Machine-learning estimates for real and hypothetical materials (not first-principles results).

According to ML-r2SCAN+rVV10, the interface between TiN (001) and MoB2 (10−14) has a spacing of 2.1 Å.
At the ML-r2SCAN+rVV10 level, Al(001) on Al-ended V2AlC(0001) (211 MAX structure) shows a spacing of 2.3 Å.
According to ML-r2SCAN+rVV10, NiAl(110) on BeO(11−20) (wurtzite structure) has a spacing of 2.2 Å.
According to ML-r2SCAN+rVV10, the interface between Bi (0001) and BeO (11−20) has a spacing of 3.3 Å.
At the ML-r2SCAN+rVV10 level, the interface between Al (111) and TiAl-ended Ti3AlC (001) shows a spacing of 2.2 Å.
At the ML-r2SCAN+rVV10 level, the interface between Cd (0001) and polar orthorhombic hafnia-type ZrO2 (110) shows a spacing of 2.6 Å.
According to ML-r2SCAN+rVV10, K(110) on SrO-ended SrTiO3(001) (cubic perovskite structure) has a spacing of 2.6 Å.
According to ML-r2SCAN+rVV10, the interface between Mg (0001) and Ta2O5 (110) has a spacing of 1.6 Å.
At the ML-r2SCAN+rVV10 level, Li(110) on Ti-ended Ti2SnC(0001) (211 MAX structure) shows a spacing of 2.6 Å.
According to ML-r2SCAN+rVV10, the interface between Pt (111) and anatase-type TiO2 (001) has a spacing of 2.0 Å.
At the ML-r2SCAN+rVV10 level, the interface between Ir (111) and TaB (111) shows a spacing of 1.8 Å.
At the ML-r2SCAN+rVV10 level, the interface between Ir (001) and Ni2Si (100) shows a spacing of 1.5 Å.
At the ML-r2SCAN+rVV10 level, In(101) on GeO2(110) (rutile structure) shows a spacing of 2.1 Å.
At the ML-r2SCAN+rVV10 level, the interface between Al (111) and SrO (110) shows a spacing of 2.4 Å.
At the ML-r2SCAN+rVV10 level, La(001) on Sr-ended SrZrO3(101) (orthorhombic perovskite structure) shows a spacing of 2.7 Å.
According to ML-r2SCAN+rVV10, the interface between TiAl (101) and InTaO4 (010) has a spacing of 1.4 Å.
At the ML-r2SCAN+rVV10 level, the interface between Tl (0001) and B-ended ScB2 (0001) shows a spacing of 2.3 Å.
At the ML-r2SCAN+rVV10 level, the interface between Ir (111) and Si-ended V3Si (111) shows a spacing of 1.6 Å.
At the ML-r2SCAN+rVV10 level, the interface between Nb (110) and PbO (001) shows a spacing of 2.6 Å.
At the ML-r2SCAN+rVV10 level, the interface between TiN (001) and BAs (110) shows a spacing of 2.5 Å.
According to ML-r2SCAN+rVV10, the interface between Al (111) and Mg2SiO4 (100) has a spacing of 2.2 Å.
At the ML-r2SCAN+rVV10 level, the interface between Sr (001) and Nb2C (01−12) shows a spacing of 2.1 Å.
According to ML-r2SCAN+rVV10, the interface between Be (0001) and BeO (10−10) has a spacing of 2.3 Å.
At the ML-r2SCAN+rVV10 level, the interface between Pt (001) and NbN (001) shows a spacing of 2.1 Å.